# Predictions of a model fitted to DFT for possibly hypothetical materials (not first-principles results)

* Zn3Pt12Co (P4/mmm): ML-DFT (r2SCAN) plasma frequency 4.83 eV
* Ba3Yb2Nd2Mg3Te2O10 (P4/mmm): ML-DFT (r2SCAN) plasma frequency 0.91 eV
* Sn8Ni3Cu3Ga8Zn2 (Pmmm): ML-DFT (r2SCAN) plasma frequency 5.48 eV
* ZnIr4Cu5 (C2/m): ML-DFT (r2SCAN) plasma frequency 4.21 eV
* Cu3MnLa2Sb4 (P-4m2): ML-DFT (r2SCAN) plasma frequency 3.65 eV
* SnPd4Mg (P3m1): ML-DFT (r2SCAN) plasma frequency 5.81 eV
* Hf2Si3AgSbS3 (Cmcm): ML-DFT (r2SCAN) plasma frequency 2.53 eV
* La4As5 (P4/mmm): ML-r2SCAN+rVV10 plasma frequency 3.67 eV
* AlHf3CN (P-3m1): ML-DFT (r2SCAN) plasma frequency 3.09 eV
* Ca3Zn2Si4 (C2/m): ML-DFT (r2SCAN) plasma frequency 2.64 eV
* Sn2Ta6As (P-62m): ML-DFT (r2SCAN) plasma frequency 2.96 eV
* In5RhDy (P4/mmm): ML-DFT (r2SCAN) plasma frequency 5.00 eV
* Sc6TeSe2 (P21/c): ML-r2SCAN+D4, from the Fermi surface mean plasma frequency 1.50 eV
* Sn20Cu25Mg6La6 (C2/m): ML-DFT (r2SCAN) plasma frequency 3.08 eV
* Ga4YbGe2 (I4cm): ML-r2SCAN, from the Fermi surface mean plasma frequency 3.88 eV
* La15Zn17Fe2Cu10 (R3m): ML-DFT (r2SCAN) plasma frequency 1.94 eV
* Cu2Ni5Mo (I4/mmm): ML-DFT (r2SCAN) plasma frequency 3.25 eV
* Rh3Pt7Nb2La3 (Cmcm): ML-DFT (r2SCAN) plasma frequency 2.56 eV
* Au6Pd2CuGaCa6 (P4/mmm): ML-DFT (r2SCAN) plasma frequency 4.81 eV
* Co4Ti (Imma): ML-DFT (r2SCAN) plasma frequency 3.64 eV
* CaLa3In12 (P4/mmm): ML-DFT (r2SCAN) plasma frequency 5.20 eV
* NiAu8Zn2 (C2/m): ML-DFT (r2SCAN) plasma frequency 5.94 eV
* MgTiCu4Sn2 (P4/mmm): ML-DFT (r2SCAN) plasma frequency 3.75 eV
* Zn2AuBaP (I4mm): ML-DFT (r2SCAN) plasma frequency 4.02 eV
* RhMnTe3 (Pm): ML-r2SCAN+rVV10 plasma frequency 2.60 eV
* Mg5Ge2Sb (P21): ML-DFT (r2SCAN) plasma frequency 1.68 eV
* Ni2As (P-3): ML-DFT (r2SCAN) plasma frequency 3.28 eV
* PdAuGa (P-62m): ML-DFT (r2SCAN) plasma frequency 5.49 eV
* La3CoGa3In2 (P2/m): ML-DFT (r2SCAN) plasma frequency 2.28 eV
* Mo2MgSc2 (Cmmm): ML-DFT (r2SCAN) plasma frequency 3.78 eV
* Sn2PAl (P-3): ML-DFT (r2SCAN) plasma frequency 2.70 eV
* AlPt2LiSi (I-4m2): ML-DFT (r2SCAN) plasma frequency 6.21 eV